ML-r²SCAN+rVV10 with HSE06 band edges predicts that a film of RuAl(110) on Nb2O5(111) has an electron injection barrier of 0.55 eV.
ML-r²SCAN+rVV10 with HSE06 band edges gives Cu3Au(111) on TiO2(100) (rutile structure) an electron injection barrier of 0.29 eV.